| crystal | symmetry | system | theory | remark | result |
|---|---|---|---|---|---|
| CuAl2Cr3O8 | Cmc21 | at 300 K | ML-DFT (r2SCAN) | - | upper cut-off frequency enclosing 90% of the integrated spectral thermal conductivity κ(ω) 280 cm-1 |
| Al2CaCu | Cmcm | - | ML-DFT (r2SCAN) | - | reflectivity at the dip 51 % |
| Al2PtS3Se | P1 | - | ML-DFT (r2SCAN) | - | lattice vibrational free energy at 50 K 46 meV per atom |
| Y6SeO12 | R-3 | - | ML-DFT (r2SCAN) | - | estimated lowest direct bandgap including spin-orbit interaction 2.7 eV |
| O3VY | P21 | - | ML-r2SCAN+U | - | lattice vibrational free energy at 298 K 42 meV per atom |
| O17Ta4Tc2 | P321 | - | ML-DFT (r2SCAN) | - | magnetic moment 0.00 μB/atom |
| O10Sc2Si3Sr | P21/m | Mg-on-Sc substitution | ML-DD-RSH-CAM | further charges may be stable | (-1/0) CTL below the CBM 6.2 eV |
| Zn4Cu2AsPbO9 | C2 | - | ML-DFT (r2SCAN) | - | effective e33 along the optimum direction 1.1 C/m2 |
| junction between CdSe0.6875S0.3125 and In0.625Al0.375As0.75Sb0.25, pseudomorphic on GaSb(001) | - | - | ML-HSE06+SOC | - | estimated band gap Eg of the second layer 0.7 eV |
| Be6MgTe8Zn | Pc | Te-site vacancy | ML-hybrid DFT (HSE06) | further charges may be stable | (-1/0) CTL below the CBM 0.9 eV |
| zinc uranate | Pnc2 | - | ML-DFT (r2SCAN) | - | electron effective mass along c 17 m_0 |
| Tl3YAlCl15 | C2221 | - | ML-DFT (r2SCAN) | - | estimated lowest direct bandgap 1.8 eV |
| In3Se6Y | P21/m | - | ML-DFT (r2SCAN) | - | Debye characteristic temperature 221 K |
| Y2NiSn6 | Cmmm | - | ML-DFT (r2SCAN) | - | C66 48 GPa |
| C8H9BrO2 | Cmc21 | - | ML-r2SCAN+rVV10 | - | C33 18 GPa |
| CaIn6La2Zn15 | Immm | - | ML-DFT (r2SCAN) | - | L* 87 |
| C2Nb4Pt | Cmcm | - | ML-DFT (r2SCAN) | - | imaginary part of the interband dielectric function at 3 eV 16 |
| Cu5Ga2V | P3m1 | - | ML-DFT (r2SCAN) | - | ρλ along the worst axis 30 ×10⁻¹⁶ Ω m² |
| Bi3C2Sr9 | P-3m1 | - | ML-DFT (r2SCAN) | - | C12 16 GPa |
| Mg2Se3TeZn2 | C2 | - | ML-r2SCAN+rVV10 and r2SCAN | - | IR intensity summed over all modes 1750 km/mol |
| Ca2ScAlS5 | Cmc21 | - | ML-DFT (r2SCAN) | - | max. thickness-mode k² 5.2 % |
| ZrCaSi3 | Cmcm | - | ML-DFT (r2SCAN) | - | hyperbolic bandwidth 0.00 eV |
| a-SiO2–B2O3–Al2O3–Y2O3 (51.9 mol% SiO2, 19.3 mol% B2O3, 16.3 mol% Al2O3, 12.6 mol% Y2O3) | - | - | ML-r2SCAN+rVV10 | a learned potential made the glass | average cation coordination number 4.3 |
| beryllium telluride | P63mc | Li-on-Be substitution | ML-hybrid DFT (HSE06) | further charges may be stable | (-1/0) CTL below the CBM 2.9 eV |
| BeF2(10-10)/SnSe(100) (Pnma) stack | - | - | ML-r2SCAN+rVV10 with HSE06 band edges | - | conduction band step from the substrate to the film 3.2 eV |
| C4CaMg3O12 | R32 | - | ML-hybrid DFT (HSE06) | - | reflectance in the transparent region below the gap 0.053 |
| Ba6GaIr2 | Immm | - | ML-DFT (r2SCAN) | - | minimum plasma frequency 1.4 eV |
| FeMnZn6 | P4/mmm | - | ML-DFT (r2SCAN) | - | lattice vibrational free energy at 1000 K -404 meV per atom |
| In3Ni8ScV4 | P4/mmm | - | ML-DFT (r2SCAN) | - | abs. cross section per particle volume (small sphere in water, 700–1350 nm) 5.5 μm²/μm³ |
| Ir8Ta | I4/mmm | - | ML-DFT (r2SCAN) | - | B/G 1.6 |
| BeGeRb2S4 | I-4 | - | ML-r2SCAN shifted to the HSE06 gap | - | refractive index extrapolated to infinite wavelength 2.1 |
| Al9TiY2 | P4/mmm | - | ML-DFT (r2SCAN) | - | largest principal value of ωp 4.9 eV |